Estimates for ideal, clean interfaces

crystal	method	remark	work of separation [J/m²]
Fm-3m Pb(100) on I-42d AgInSe2(103)	ML-estimated r2SCAN+rVV10	this method failed a lab check: work of separation	0.7
Cu(111) on ZrO2(111) (baddeleyite structure)	ML-estimated r2SCAN+rVV10	this method failed a lab check: a work of adhesion's change between two substrates	1
ZrH$_{2}$(101) [I4/mmm]/InP(110) [F$\bar{4}$3m] interface	ML-estimated r2SCAN+rVV10	this method failed a lab check: work of separation	1.3
Ti$_{6}$O(0001) [P$\bar{3}$1c]/SiO$_{2}$(101) [P4$_{1}$2$_{1}$2] interface	ML-estimated r2SCAN+rVV10	this method failed a lab check: work of separation	3.3
LaNi$_{2}$(111) [Fd$\bar{3}$m]/ZnTe(111)A [F$\bar{4}$3m] interface	ML-estimated r2SCAN+rVV10	this method failed a lab check: work of separation	1.7
Rh$_{2}$P(111) [Fm$\bar{3}$m]/BaZnOS(110) [Cmcm] interface	ML-estimated r2SCAN+rVV10	this method failed a lab check: work of separation	1.3
P-3m1 Ta2C(01-11) on P-62m Pt2Ge(11-21)	ML-estimated r2SCAN+rVV10	-	3.8
Pm-3m PrMg(100) on Pm-3n Mo3Ge(100)	ML-estimated r2SCAN+rVV10	-	3
Y$_{2}$SiO$_{5}$(001) covered by Al(001)	ML-estimated r2SCAN+rVV10	this method failed a lab check: a work of adhesion's change between two substrates	0.9
ZrSiSe(001) [P4/nmm]/Ti$_{4}$O$_{5}$(101) [I4/m] interface	ML-estimated r2SCAN+rVV10	-	1.7
P6222 NbSi2(10-10) on Pnma LaInO3(001)	ML-estimated r2SCAN+rVV10	this method failed a lab check: work of separation	2.4
NbC(001) covered by K(110)	ML-estimated r2SCAN+rVV10	this method has passed no lab check, and failed one on pairs that react	0.7